These calculated values have been blurred a little, so none is exact

Calculations on La on Al's site next to Si on Al's site in α-Al2O3 with approximate HSE06 yield a pair binding energy at total charge +3 of -0.06 eV.
With approximate HSE06, we obtain for C on Si's site next to O on C's site in 4H-SiC (P63mc) a E(+2/+1) − E_VBM of 1.46 eV.
With approximate HSE06, we obtain for Ti at a site normally held by Hf directly beside one La atom in place of a host Zr atom in HfZrO4 (Pc) (an ordered alloy) (remark: the host may rearrange around La_Zr–Ti_Hf(+1)) a stabilization energy of the pair in La_Zr(0) + Ti_Hf(+1) → La_Zr–Ti_Hf(+1) of 0.51 eV.
Calculations on Ti at a site normally held by Hf adjacent to substitutional Lu on the Hf site in monoclinic HfO2 (P21/c) with approximate HSE06 yield a binding energy (attraction positive) for Lu_Hf(-1) + Ti_Hf(0) → Lu_Hf–Ti_Hf(-1) of -0.18 eV.